| Compound | Symmetry | Theory | Predicted band gap [eV] |
|---|---|---|---|
| Rb$_8$Ce$_2$Al$_2$Si$_2$O$_{15}$ | P2$_1$/c | ML-r2SCAN | 2.19 |
| FeIn$_4$ | Pmn2$_1$ | ML-r2SCAN | 0.00 |